* SrZrO3/Ba0.5Pb0.5HfO3 heterostructure, coherently strained to (001)-oriented LaScO3: an ML model of a dielectric-dependent hybrid+SOC (remark: this method failed a lab check) hole barrier from the first layer into the second -0.95 eV
* Li1 Sb1 Se1 (#62): ML-HSE06 with spin-orbit coupling estimated band gap 0.63 eV